Machine-learning estimates, not calculations

SiO2, As substituting O and migrating via a O vacancy [+3], α-quartz | ML-HSE06 | energy barrier for diffusion (excluding formation): 3.6 eV